Rough figures, taken from calculations and perturbed at random.

Approximate HSE06 hybrid DFT | a complex of an yttrium-for-aluminum substitution and an yttrium-for-aluminum substitution (Y_Al–Y_Al) in sapphire (Al2O3) | binding energy Eb (positive if bound) for neutral defects | about 0.25 eV
The approximate HSE06 hybrid DFT value of the binding energy Eb (positive if bound) for neutral defects for a complex of a magnesium-for-zinc substitution and a fluorine-for-oxygen substitution (Mg_Zn–F_O) in monoclinic InGaZnO4 (P2/m, modeled as an ordered alloy) is about 0.06 eV.
Property: binding energy Eb (positive if bound) for neutral defects; system: a complex of a tungsten-for-indium substitution and a tin-for-gallium substitution (W_In–Sn_Ga) in monoclinic InGaZnO4 (P2/m, modeled as an ordered alloy) (remark: Sn_Ga–W_In(+2) can rearrange into a lower defect); approximate HSE06 hybrid DFT value: about -0.4 eV.
The approximate HSE06 hybrid DFT functional places the binding energy Eb (positive if bound) for neutral defects for a complex of a nitrogen-for-carbon substitution and a fluorine-for-carbon substitution (N_C–F_C) in 4H-SiC at about 1.0 eV.
If you need the binding energy Eb (positive if bound) for neutral defects for a complex of a tin-for-gallium substitution and a tin-for-gallium substitution (Sn_Ga–Sn_Ga) in alpha-GaN, approximate HSE06 hybrid DFT gives -0.40 eV.
Next is Fe on Ga's site next to Ge on Ga's site in β-Ga2O3 (C2/m), where approximate HSE06 hybrid DFT puts the binding energy Eb (positive if bound) for neutral defects at about 0.57 eV.
Turning to a complex of a nitrogen interstitial and a hydrogen interstitial defect (N_i–H_i) in α-GaN, the approximate HSE06 hybrid DFT binding energy Eb (positive if bound) for neutral defects amounts to about 2.92 eV.
The approximate HSE06 hybrid DFT number for the binding energy Eb (positive if bound) for neutral defects of Te on As's site next to interstitial H in CuAu-I ordered InGaAs2 (P-4m2, an ordered alloy) (remark: the host may rearrange around Te_As–H_i(0)) is about 0.05 eV.
Density functional theory with approximate HSE06 hybrid DFT puts the binding energy Eb (positive if bound) for neutral defects for a complex of a zinc-for-gallium substitution and a tin-for-gallium substitution (Zn_Ga–Sn_Ga) in wurtzite GaN at 3.01 eV.
Note on Al on Sn's site next to In on Sn's site in rutile SnO2 (P42/mnm): binding energy Eb (positive if bound) for neutral defects with approximate HSE06 hybrid DFT is about 0.39 eV.
The approximate HSE06 hybrid DFT result for the binding energy Eb (positive if bound) for neutral defects of Y on Al's site next to a vacancy of Al in α-Al2O3 (R-3c) (remark: Y_Al–v_Al can rearrange into a lower defect; v_Al can rearrange into a lower defect) is 0.80 eV.
The approximate HSE06 hybrid DFT result for the binding energy Eb (positive if bound) for neutral defects of a complex of a nitrogen-for-oxygen substitution and a lanthanum-for-hafnium substitution (N_O–La_Hf) in monoclinic ordered Hf0.5Zr0.5O2 (Pc, modeled as an ordered alloy) is 2.2 eV.
Note on a bismuth-vacancy complex (V_Si–Bi_Si) in c-Si: binding energy Eb (positive if bound) for neutral defects with approximate HSE06 hybrid DFT is 2.45 eV.
At the approximate HSE06 hybrid DFT level, the binding energy Eb (positive if bound) for neutral defects for a complex of a sulfur-for-nitrogen substitution and an oxygen-for-nitrogen substitution (S_N–O_N) in wurtzite GaN (P6_3mc) is about -0.01 eV.
In this work, the binding energy Eb (positive if bound) for neutral defects for As on Te's site next to In on Cd's site in zinc-blende CdTe (F-43m) at the approximate HSE06 hybrid DFT level is 2.00 eV.
The table lists the approximate HSE06 hybrid DFT binding energy Eb (positive if bound) for neutral defects for an oxygen–copper divacancy (V_O–V_Cu) in cuprite (Cu2O) (remark: the host may rearrange around v_Cu(0)) as 0.42 eV.
Next is S on Si's site next to Te on Si's site in diamond cubic Si (Fd-3m), where approximate HSE06 hybrid DFT puts the binding energy Eb (positive if bound) for neutral defects at 2.5 eV.
